Surrogate-model predictions

Within ML-estimated HSE06, C on O's site next to Ni on Hf's site in HfO2 in Pca21 is found to have a pairing energy (C$_{\mathrm{O}}^{••••}$ + Ni$_{\mathrm{Hf}}$′′ → (C$_{\mathrm{O}}$–Ni$_{\mathrm{Hf}}$)$^{••}$, positive means attraction) of 3.85 eV.
Ba diffusing interstitially in θ-Al$_2$O$_3$ in #12 (charge state +2) was studied in surrogate HSE06, where its migration barrier equals 1.16 eV.
Interstitial Be next to interstitial Be in MgO in Fm-3m was studied in surrogate HSE06 (remark: shallow levels aren't counted), where its (2+/0) defect level above the top of the valence band equals 5.61 eV.
Within ML-HSE06, a Te dopant on an O site next to a N dopant on an O site (Te$_{\mathrm{O}}$–N$_{\mathrm{O}}$) in bixbyite In$_2$O$_3$ is found to have a pairing energy (N$_{\mathrm{O}}^{•••}$ + Te$_{\mathrm{O}}^{×}$ → (N$_{\mathrm{O}}$–Te$_{\mathrm{O}}$)$^{•••}$, positive means attraction) of 0.89 eV.
Within surrogate HSE06, a C dopant on a Hf site next to a B dopant on a Zr site (C$_{\mathrm{Hf}}$–B$_{\mathrm{Zr}}$) in HfZrO$_4$ in #7 (an ordered alloy) is found to have a pairing energy (B$_{\mathrm{Zr}}^{×}$ + C$_{\mathrm{Hf}}^{•}$ → (B$_{\mathrm{Zr}}$–C$_{\mathrm{Hf}}$)$^{•}$, positive means attraction) of 1.36 eV.
Within surrogate HSE06, a Na dopant on a Si site next to a Ga dopant on a Si site (Na$_{\mathrm{Si}}$–Ga$_{\mathrm{Si}}$) in alpha-quartz SiO$_2$ in #154 is found to have a pairing energy (Ga$_{\mathrm{Si}}$′ + Na$_{\mathrm{Si}}$′′ → (Ga$_{\mathrm{Si}}$–Na$_{\mathrm{Si}}$)′′′, positive means attraction) of -0.94 eV.
A vacant C site next to an Au dopant on a Si site (Va$_{\mathrm{C}}$–Au$_{\mathrm{Si}}$) in 4H-SiC was studied in ML-HSE06, where its pairing energy (Au$_{\mathrm{Si}}$′ + Va$_{\mathrm{C}}^{×}$ → (Au$_{\mathrm{Si}}$–Va$_{\mathrm{C}}$)′, positive means attraction) equals 3.97 eV.
Within estimated r²SCAN, Ta diffusing interstitially in zinc blende GaAs in #216 (charge state +3) is found to have a migration barrier of 1.73 eV.
Vacancy-assisted diffusion of substitutional P on Co sites in fluorite-type CoSi$_2$ in #225 was studied in ML-r²SCAN, where its migration barrier equals 3.02 eV.
Within ML-HSE06, a K interstitial next to a Ti dopant on a B site (K$_{\mathrm{i}}$–Ti$_{\mathrm{B}}$) in zinc blende BAs (remark: shallow levels aren't counted) is found to have a (2+/+) defect level above the top of the valence band of 0.56 eV.
Within estimated HSE06, a Lu dopant on a Zr site next to a Ca dopant on a Si site (Lu$_{\mathrm{Zr}}$–Ca$_{\mathrm{Si}}$) in zircon (ZrSiO$_4$) (remark: shallow levels aren't counted) is found to have an acceptor ionization energy (0/-) of 1.07 eV.
A C interstitial next to a Be interstitial (C$_{\mathrm{i}}$–Be$_{\mathrm{i}}$) in rhombohedral LaAlO$_3$ was studied in ML-predicted HSE06 (remark: shallow levels aren't counted), where its (2+/+) defect level below the bottom of the conduction band equals 2.02 eV.